# Predictions of a model fitted to DFT for possibly hypothetical materials

Cr(110) on top of NaCl(110) by ML-r2SCAN+rVV10 with HSE06 band edges -> electron barrier 1.7 eV
Cd(0001) on top of YF3(001) by ML-r2SCAN+rVV10 with HSE06 band edges -> electron barrier 4.0 eV
Sb(0001) on top of SrF2(111) by ML-r2SCAN+rVV10 with HSE06 band edges -> electron barrier 4.1 eV
Pb(111) on SrO-ended SrTiO3(001) (cubic perovskite structure) by ML-r2SCAN+rVV10 with HSE06 band edges -> electron barrier 1.2 eV
Pd(001) on top of BaO-terminated BaTiO3(001) by ML-r2SCAN+rVV10 with HSE06 band edges -> electron barrier 1.8 eV
Ni(111) on top of BeO(10−10) by ML-r2SCAN+rVV10 with HSE06 band edges -> electron barrier 5.4 eV
Ir(111) on top of BaF2(111) by ML-r2SCAN+rVV10 with HSE06 band edges -> electron barrier 4.2 eV
Mg(0001) on top of SrF2(111) by ML-r2SCAN+rVV10 with HSE06 band edges -> electron barrier 2.1 eV
CuAu(101) on AlN(10−10) (wurtzite structure) by ML-r2SCAN+rVV10 with HSE06 band edges -> electron barrier 3.3 eV
Zr(0001) on Al2O3(01−12) (corundum structure) by ML-r2SCAN+rVV10 with HSE06 band edges -> electron barrier 3.3 eV
Pb(111) on top of NaTaO3(010) by ML-r2SCAN+rVV10 with HSE06 band edges -> electron barrier 0.5 eV
Bi(0001) on top of Sr-terminated SrHfO3(101) by ML-r2SCAN+rVV10 with HSE06 band edges -> electron barrier 3.5 eV
V(110) on top of LiF(001) by ML-r2SCAN+rVV10 with HSE06 band edges -> electron barrier 5.0 eV
Ru(0001) on top of YVO4(100) by ML-r2SCAN+rVV10 with HSE06 band edges -> electron barrier 0.5 eV
Pt(111) on top of BiOCl(001) by ML-r2SCAN+rVV10 with HSE06 band edges -> electron barrier 0.6 eV
CuPd(110) on BeAl2O4(100) (olivine structure) by ML-r2SCAN+rVV10 with HSE06 band edges -> electron barrier 5.5 eV